Machine-learning estimates, not calculations

* alpha-quartz SiO2 (P3_221, #154), Fe_i–P_Si pair: estimated HSE06 hybrid DFT pair binding energy ((P_Si-Fe_i)^{3+} formed from P_Si^{+} + Fe_i^{2+}, > 0 is attractive) -2.21 eV
* GaN, Sn_Ga–K_Ga pair: ML-HSE06 hybrid DFT pair binding energy ((K_Ga-Sn_Ga)^{-} formed from K_Ga^{2-} + Sn_Ga^{+}, > 0 is attractive) 0.83 eV
* CaF2 (Fm-3m, #225), v_Ca–In_Ca pair: estimated HSE06 hybrid DFT pair binding energy (neutral defects, > 0 is attractive) 6.71 eV
* MgO, H_i–In_Mg pair: ML-predicted HSE06 hybrid DFT pair binding energy (neutral defects, > 0 is attractive) 2.77 eV
* α-Al2O3 (R-3c), Fe on Al's site next to a vacancy of O: estimated HSE06 hybrid DFT pair binding energy ((Fe_Al-v_O)^{3-} formed from Fe_Al^{2-} + v_O^{-}, > 0 is attractive) 1.74 eV
* ZnTe, Be_i–Hf_Zn pair: ML-estimated HSE06 hybrid DFT pair binding energy (n-type limit, E_F = E_c, > 0 is attractive) 0.48 eV
* wurtzite BeO (P63mc), Ga on O's site next to Y on Be's site: estimated HSE06 hybrid DFT pair binding energy (n-type limit, E_F = E_c, > 0 is attractive) 0.99 eV
* rhombohedral AlLaO3 (R-3c, #167), v_O–Be_La pair: ML-HSE06 hybrid DFT pair binding energy ((Be_La-v_O)^{2+} formed from Be_La^{0} + v_O^{2+}, > 0 is attractive) 0.84 eV